Machine-learning estimates, not calculations

C in Fd-3m, vacancy-mediated H diffusion, diamond-cubic, on C's site, paired with a vacancy of C, charge +1 | estimated r2SCAN | hopping barrier for long-range diffusion 3.45 eV
ZrO2 in P42/nmc, Mg_int carrying total charge +2, tetragonal | ML-predicted HSE06 | activation energy for migration 1.5 eV
TiN in Fm-3m, Al migration by the vacancy mechanism, rock-salt, on N's site, paired with a vacancy of N | ML-r2SCAN | activation energy for migration 4.5 eV
HfSiO4 in I41/amd, migration of interstitial N, zircon-type, charge -1 | ML-HSE06 | migration barrier 1.32 eV
SiC, Ta_C + V_C complex in charge state -2, 3C | surrogate r2SCAN | migration energy 4.42 eV
TiC in Fm-3m, arsenic hopping via vacancies, rock-salt, on Ti's site, paired with a vacancy of Ti | estimated r2SCAN | migration barrier 4.77 eV
germanium, Se(Ge) diffusing via V(Ge), q = -2 | surrogate HSE06 | diffusion barrier 1.38 eV
In2O3, Ti_int(+2), bixbyite | surrogate r2SCAN | diffusion barrier 1.51 eV